These calculated values have been blurred a little, so none is exact

[approximate HSE06] 4H-SiC, complex of germanium replacing a silicon atom and a vacancy on the carbon site: energy lowering upon pairing, Ge_Si(0) + v_C(+2) → Ge_Si–v_C(+2) = 0.6 eV
[approximate HSE06] alpha-Al2O3 (R-3c), Ge replacing an Al atom next to an O_i interstitial: complex binding energy, Ge_Al(+1) + O_i(+1) → Ge_Al–O_i(+2) = 0.05 eV
[approximate HSE06] β-Ga2O3, substitutional Al on the Ga site immediately neighbouring a single Ca atom replacing Ga: charge-conserving binding energy for Al_Ga(0) + Ca_Ga(-1) → Al_Ga–Ca_Ga(-1) = 0.19 eV
[approximate HSE06] cubic Sc2O3 (Ia-3), Al_Sc substitutional defect in the first coordination shell of a single Sc vacancy (remark: the host may rearrange around Al_Sc–v_Sc(+2); the host may rearrange around v_Sc(+2); a lower state of v_Sc(+2) may be missing): complex binding energy, Al_Sc(0) + v_Sc(+2) → Al_Sc–v_Sc(+2) = 0.46 eV